Within ML-r2SCAN, vanadium tungsten manganese carbide (V3WMn2C2) (P3m1) is found to have a bulk modulus of 181 GPa.

intermetallic BaMg6Al2 (P4/mmm) was studied in ML-r2SCAN, where its bulk modulus equals 38.4 GPa.

Within ML-r2SCAN+rVV10, cesium praseodymium telluride (CsPrTe2) (R-3m) is found to have a bulk modulus of 29.0 GPa.

Within ML-r2SCAN+rVV10, sodium thallium cadmium telluride (NaTlCdTe2) (P31m) is found to have a bulk modulus of 24.5 GPa.

Sc8Ge3PS4 (R-3m) was studied in ML-r2SCAN, where its bulk modulus equals 90 GPa.

Within ML-r2SCAN+rVV10, intermetallic Sr10Ni3 (C2/c) is found to have a bulk modulus of 16.1 GPa.

lanthanum ruthenium iridium germanide (La2Ru3IrGe4) (P-4m2) was studied in ML-r2SCAN, where its bulk modulus equals 133 GPa.

Within ML-r2SCAN, barium silver silicide (BaAg3Si) (P2/c) is found to have a bulk modulus of 58 GPa.